CsSb4N7 (Pnma, #62) / ML-DFT-HSE06 / electronic permittivity: 5.56
In4Zn2Ta6Br3Cl19 (C2/m, #12), neutral Ta vacancy (VTa), Ta-rich / ML-r2SCAN+rVV10 / formation energy: 2.96 eV
WY6O12 (R-3, #148), H in an interstitial position (H_i) / ML-DD-RSH-CAM (remark: further charges may be stable) / transition level above valence band (+1/0): 4.31 eV
Ni8CoPt2 (P-1) / ML-DFT-r2SCAN / plasma frequency: 5.09 eV
LiScTeSe (P3m1) / ML-DFT-HSE06 / estimated band gap: 1.73 eV
Imma BaAg2(011) on F-43m GaAs(110) / ML-r2SCAN+rVV10 (remark: this method failed a lab check) / work of separation: 1.03 J/m²
Si2CO2 (Pnma, #62), O-site N (NO) / ML-r2SCAN with HSE06 band edges (remark: further charges may be stable) / transition level above valence band (0/-1): 2.15 eV
amorphous Ge13Si23Ga40Te24 / an ML model of a learned potential / density: 4.76 g/cm³
MgPbCaSiTe4 (Pmmm, #47) / ML-r2SCAN+rVV10 / estimated band gap: 0.21 eV
HgRb5GeTe3O2 (P-1, #2) / ML-DFT-HSE06 / estimated band gap: 1.89 eV
Hf6MoCeSi8O32 (I-42m, #121) / ML-DFT-r2SCAN / bulk modulus: 210 GPa
half-Heusler NbFeSb(100) deposited on rhombohedral LaAlO3(10-14) / ML-r2SCAN+rVV10 with HSE06 band edges / valence offset (film less substrate): 3.25 eV
film of cubic Ar(100) on fcc Pd(100) / ML-r2SCAN+rVV10 (remark: this method failed a lab check) / work of separation: 0.37 J/m²
PtFeTi2Sb2 (I-42d, #122), Sb-site Se (SeSb) / ML-r2SCAN with HSE06 band edges (remark: further charges may be stable) / transition level above valence band (+1/0): 1.41 eV
Rh13Ru3 (I4/mmm, #139) / ML-DFT-r2SCAN / estimated band gap: 0.00 eV
Zr6Ge5 (Ibam) / ML-DFT-r2SCAN / bulk modulus: 130 GPa